Approximate values from a learned model for known or invented materials:

With ML-DFT (r2SCAN), we obtain for Rb2U3O8(TeO3)2 in Amm2 a total (electronic + ionic) dielectric constant of 13.0.

With ML-r2SCAN+rVV10, we obtain for Fe4ScPuCe4I6 in P63/mmc, No. 194 a rigidity modulus of 17.7 GPa.

With ML-r2SCAN+rVV10, we obtain for bilayer Ca2N (remark: this method failed a lab check) an interfacial work of separation of 0.504 J/m2.

With ML-hybrid DFT (HSE06), we obtain for NiNbO4 in Cmm2, No. 35 an electronic contribution to the dielectric constant of 6.84.

Calculations on ZnAgAsS3 in Cc, No. 9 with ML-DFT (r2SCAN) yield a rigidity modulus of 19.6 GPa.

With ML-hybrid DFT (HSE06), we obtain for HfTaH9C4ICl5 in Pmma an estimated bandgap energy of 2.76 eV.

Calculations on V4GaSe8 in F-43m, No. 216 with ML-hybrid DFT (HSE06) yield a valence-band hole effective mass of 2.36 m₀.

Calculations on Al2CuSiN4(001) in P1, No. 1 with ML-r2SCAN+rVV10 yield a VBM depth below vacuum of 5.22 eV.

Calculations on Nb3TaRb6S22 in R-3m, No. 166 (at 300 K) with ML-r2SCAN+rVV10 yield a lattice thermal conductivity without isotope scattering of 0.51 W/(m K).

Calculations on a sulfur-on-zinc antisite defect in ZnLiNaS2 in P3m1, No. 156 with ML-r2SCAN+rVV10 with HSE06 band edges (remark: further charges may be stable) yield a donor level (+/0) above E_v of 0.69 eV.

With ML-DFT (r2SCAN), we obtain for Sn5Zn2Ge2(001) in I-4m2, No. 119 a work function φ of 4.42 eV.

Calculations on PtEr3NaS7 in P63, No. 173 with ML-hybrid DFT (HSE06) yield an electronic contribution to the dielectric constant of 6.74.

Calculations on bromine on the selenium site in BaSe3 in P-421m, No. 113 (in the growth that favours it most) with ML-r2SCAN+rVV10 with HSE06 band edges (remark: further charges may be stable) yield an E_form (E_F at midgap) of 1.06 eV.

With ML-DFT (r2SCAN), we obtain for C2TbMg in P4mm (remark: 4f levels left out) an estimated bandgap energy of 0.00 eV.

Calculations on a PbSnO3/KNbO3 heterostructure (substrate: SrHf0.5Ge0.5O3(001)) with an ML model of a dielectric-dependent hybrid+SOC (remark: this method failed a lab check) yield a conduction band offset (KNbO3 relative to PbSnO3) of -0.69 eV.

With ML-DFT (r2SCAN), we obtain for TiInO in P4/nmm, No. 129 a ΔH_f of -1.77 eV/atom.

With ML-r2SCAN with HSE06's shift, we obtain for Sn0.53Al0.38As0.09 glass (remark: a learned potential made the glass; this method failed a lab check) an estimated Tauc gap of 0.96 eV.

Calculations on ZrSiS/1L GeS with ML-r2SCAN+rVV10 yield an unrelaxed interfacial cleavage energy of 0.32 J/m2.

With ML-DFT (r2SCAN), we obtain for amorphous Ge0.08Te0.33Se0.59 (remark: a learned potential made the glass) a DC dielectric constant of 17.1.

Calculations on the TaRh3/BAs(001) metal-semiconductor junction with ML-DFT (r2SCAN) yield an areal energy density of the interface of 1.10 J/m2.

Calculations on Cd2ZnMg2O5 in P1, No. 1 with ML-DFT (r2SCAN) yield a total (electronic + ionic) dielectric constant of 8.4.

Calculations on C20H16N2O in Amm2, No. 38 with ML-r2SCAN+rVV10 yield an average electron effective mass of 5.0 m₀.

With ML-DFT (r2SCAN), we obtain for Ir2Sc in Cmcm, No. 63 an α_V/3 at 300 K of 7.8 ppm/K.

Calculations on amorphous Hf73Al17Lu10 oxynitride with 50% N with ML-r2SCAN+rVV10 (remark: a learned potential made the glass) yield an E_form of -2.63 eV/atom.

Calculations on Ni3As(010) in Pmn21, No. 31 with ML-DFT-PBEsol yield a specific surface energy of 1.59 J/m2.

Calculations on NbTi4N4(001) in I4/m, No. 87 with ML-RPBE yield an E_ad of H using RPBE of -0.41 eV.

With ML-hybrid DFT (HSE06), we obtain for PtO5Se(001) in P-1, No. 2 (from the bulk band edges) a VBM depth below vacuum of 8.90 eV.

Calculations on Al2O3 covered by largely disordered RhZr with ML-DFT (r2SCAN) (remark: a learned potential made the glass; this method failed a lab check) yield an effective work function of 3.71 eV.

With ML-r2SCAN+rVV10, we obtain for amorphous Ta0.65Zr0.19Si0.16O2.325 (remark: a learned potential made the glass) a ρ of 6.38 g/cm³.

Calculations on ordered Pd3Te0.5Se0.5 in Amm2, No. 38 with ML-r2SCAN+D4 yield a ΔH_f of -0.18 eV/atom.

With ML-HSE06+SOC, we obtain for a GaSb/In0.125Al0.875As0.125Sb0.875 heterostructure (substrate: GaSb(001)) (remark: this method failed a lab check) a conduction band offset (In0.125Al0.875As0.125Sb0.875 relative to GaSb) of 0.43 eV.

With ML-DD-RSH-CAM with spin-orbit coupling, we obtain for W3Tl2K4S12 in P1, No. 1 an estimated bandgap energy of 3.19 eV.